compound  symmetry  method  interband contribution to ε_2 at 0.75 eV
tetragonal Zn₅Ga₈Cu  I4̄, #82  ML-r²SCAN  115
tetragonal Y₂MgIn₂  P4/mbm, #127  ML-r²SCAN  38
orthorhombic La₄BeZn₃Sb₂  Cmmm, #65  ML-r²SCAN  29
orthorhombic MnSc₃N  Cmcm, #63  ML-r²SCAN  30
orthorhombic Zr₃RhAg  Cmcm, #63  ML-r²SCAN  61
tetragonal Mo₂Cu  I4₁/amd, #141  ML-r²SCAN  61
orthorhombic Sr₆Ni₂Sn₄Pd₂Pt  Immm, #71  ML-r²SCAN  25
orthorhombic BaBiS₃  Imma, #74  ML-r²SCAN  3.9
tetragonal Nb₂InSnB₂Pd₁₀  P4/mmm, #123  ML-r²SCAN  44
Zr5ScS5N2  C2/m  ML-r²SCAN  18
orthorhombic La₃Co₃Ga₈  Immm, #71  ML-r²SCAN  39
monoclinic Mn₂₀Ga₂Si₃P₅S₁₀  P2/m, #10  ML-r²SCAN+rVV10  16